Rough figures, taken from calculations and perturbed at random

{"formula": "InGaZnO₄ (IGZO)", "sg": "P2/m", "case": "nearest-neighbor Hᵢ–Ga_Zn pair, long-range-ordered alloy", "xc": "approximate DFT-HSE06", "E_b (Fermi energy at the conduction band edge, energy released on pairing) [eV]": -0.5}
{"formula": "cubic BAs", "sg": "F-43m", "case": "As on B's site next to Be on B's site", "xc": "approximate DFT-HSE06", "E_b (Fermi energy at the valence band edge, energy released on pairing) [eV]": 1.08}
{"formula": "monoclinic ZrO2", "sg": "P21/c", "case": "Si on Zr's site next to Ti on Zr's site", "xc": "approximate DFT-HSE06", "E_b (neutral defects, energy released on pairing) [eV]": -0.2}
{"formula": "wurtzite aluminum nitride", "case": "nearest-neighbor Ti_Al–Sc_Al pair", "xc": "approximate DFT-HSE06", "E_b (Sc_Al⁰ + Ti_Al⁻¹ ⇌ (Sc_Al–Ti_Al)⁻¹, energy released on pairing) [eV]": 0.41}
{"formula": "4H-silicon carbide", "case": "nearest-neighbor Hᵢ–Si_C pair", "xc": "approximate DFT-HSE06", "E_b (neutral defects, energy released on pairing) [eV]": 0.7}
{"formula": "cubic indium oxide", "case": "nearest-neighbor V_In–Mg_In pair", "xc": "approximate DFT-HSE06", "E_b (Mg_In⁻¹ + V_In⁰ ⇌ (Mg_In–V_In)⁻¹, energy released on pairing) [eV]": 0.46}
{"formula": "wurtzite gallium nitride", "case": "nearest-neighbor Ge_Ga–C_N pair", "xc": "approximate DFT-HSE06", "E_b (Fermi energy at the conduction band edge, energy released on pairing) [eV]": 0.91}
{"formula": "zinc blende gallium arsenide", "sg": "F4̄3m", "case": "nearest-neighbor N_As–Mg_Ga pair", "xc": "approximate DFT-HSE06", "E_b (Mg_Ga⁻¹ + N_As⁰ ⇌ (Mg_Ga–N_As)⁻¹, energy released on pairing) [eV]": 0.77}